Surrogate-model predictions

Task: estimate the ML-predicted HSE result for F at an interstitial site complexed with Mn on the Al site (F_{i}–Mn_{Al}) in α-Al2O3.
Answer: complex binding energy for neutral defects (positive if bound) 1.56 eV

Q: What does ML-r²SCAN give for As hopping between interstitial positions in hafnium oxide (HfO2) (P21/c) (monoclinic, +5 charge state)?
A: The migration barrier is 2.86 eV.

Task: estimate the ML-estimated HSE result for Si on the Hf site complexed with S on the O site (Si_{Hf}–S_{O}) in hafnium zirconium oxide (HfZrO4) (Pc) (an ordered alloy) (remark: shallow levels aren't counted).
Answer: charge-state transition level (0/-) referenced to the VBM 5.5 eV

Q: What does ML-HSE give for Mg on the Si site complexed with B on the C site (Mg_{Si}–B_{C}) in 4H-SiC (P63mc) (remark: shallow levels aren't counted)?
A: The charge-state transition level (2+/+) referenced to the VBM is 0.11 eV.

Task: estimate the ML-HSE result for Co at an interstitial site complexed with F on the As site (Co_{i}–F_{As}) in zinc blende GaAs (F-43m) (remark: shallow levels aren't counted).
Answer: charge-state transition level (+/-) referenced to the VBM 0.9 eV

Task: estimate the ML-HSE result for S hopping between interstitial positions in magnesium oxide (MgO) (Fm-3m) (rock-salt, -2 charge state).
Answer: migration barrier 1.63 eV

Q: What does ML-predicted HSE give for C on Ga's site next to Si on Ga's site in zinc-blende GaP (F-43m)?
A: The complex binding energy for (C_{Ga}–Si_{Ga})^{0} formed from C_{Ga}^{-} + Si_{Ga}^{+} (positive if bound) is 0.62 eV.

Q: What does surrogate HSE give for Li on the Y site complexed with F on the O site (Li_{Y}–F_{O}) in cubic Y2O3 (Ia-3) (remark: shallow levels aren't counted)?
A: The charge-state transition level (2+/+) referenced to the VBM is 0.55 eV.

Q: What does surrogate HSE give for the O vacancy complexed with Sr on the Ge site (V_{O}–Sr_{Ge}) in tetragonal GeO2?
A: The complex binding energy for Fermi level at the conduction band minimum (positive if bound) is 1.19 eV.

Q: What does ML-HSE give for Na at an interstitial site complexed with S on the O site (Na_{i}–S_{O}) in rutile TiO2 (remark: shallow levels aren't counted)?
A: The charge-state transition level (7+/5+) referenced to the VBM is 1.1 eV.

Q: What does ML-HSE give for Sn on the Al site complexed with C on the N site (Sn_{Al}–C_{N}) in wurtzite AlN (remark: shallow levels aren't counted)?
A: The charge-state transition level (4+/+) referenced to the VBM is 0.05 eV.

Task: estimate the estimated HSE result for N at an interstitial site complexed with Al on the In site (N_{i}–Al_{In}) in cubic In2O3.
Answer: complex binding energy for (Al_{In}–N_{i})^{+} formed from Al_{In}^{0} + N_{i}^{+} (positive if bound) 0.7 eV

Q: What does ML-HSE give for W on Zr's site next to interstitial H in monoclinic ZrO2 (P21/c)?
A: The complex binding energy for (W_{Zr}–H_{i})^{-} formed from W_{Zr}^{0} + H_{i}^{-} (positive if bound) is 0.2 eV.

Task: estimate the ML-HSE result for Be on Si's site next to interstitial Cu in α-quartz SiO2 (P3221) (remark: shallow levels aren't counted).
Answer: charge-state transition level (+/0) under the CBM 5.54 eV

Task: estimate the ML-predicted HSE result for Nb on the Zn site complexed with Al on the Zn site (Nb_{Zn}–Al_{Zn}) in zinc blende ZnTe (remark: shallow levels aren't counted).
Answer: charge-state transition level (2+/+) referenced to the VBM 0.99 eV

Q: What does ML-predicted HSE give for Mn at an interstitial site complexed with substitutional N (Mn_{i}–N_{Si}) in diamond cubic Si (Fd-3m) (remark: shallow levels aren't counted)?
A: The charge-state transition level (+/0) referenced to the VBM is 0.54 eV.